| compound | symmetry | system | theory | remark | result |
|---|---|---|---|---|---|
| Ag2Cl6MnSn | R-3 | - | ML-HSE06 | - | predicted E_g 3.62 eV |
| P63/mmc Cd(0001) on P-1 HfZrO4(001) [baddeleyite (001)] | - | - | ML-r²SCAN+rVV10 with HSE06 band edges | this method failed a lab check | Schottky barrier to the conduction band 1.01 eV |
| ordered Zn0.5Cd0.5Te | P-4m2 | (001) facet, from the bulk band edges | ML-r²SCAN+rVV10 | - | ionization potential (IP) 5.20 eV |
| GeHfNi | Pnma | (101) facet | ML-r2SCAN | - | surface energy σ 2.06 J/m2 |
| AcLaSe4Tl2 | P2/m | vacancy on the La sublattice (V_La), at the allowed chemical potentials that minimize its formation energy | ML-r²SCAN+rVV10 with HSE06 band edges | further charges may be stable | E_form (E_F at midgap) -0.07 eV |
| O12PbSnV4 | Cm | - | ML-r²SCAN+rVV10 | - | κ_L (avg., isotopically pure, 300 K, r2SCAN-BTE) 2.23 W/(m·K) |
| CoPPbS3 | P-3m1 | (01-13) facet | ML-r²SCAN+rVV10 | - | ionization potential (IP) 5.24 eV |
| AgMg2Rb2 | Immm | - | ML-PBEsol | - | incompressibility 13.9 GPa |
| W(110) on LaOCl(001) (matlockite structure) | - | - | ML-r²SCAN+rVV10 with HSE06 band edges | - | Schottky barrier to the conduction band 1.59 eV |
| YCu3Se3 | R-3 | - | ML-r2SCAN | - | average electron effective mass 0.70 mₑ |
| lead fluoride (111)/manganese titanate (01-12) | - | - | ML-r²SCAN+rVV10 | this method failed a lab check | separation work 1.13 J/m2 |
| a-Ge10As5Hf85 | - | - | ML-r2SCAN | a learned potential made the glass | static relative permittivity 18.2 |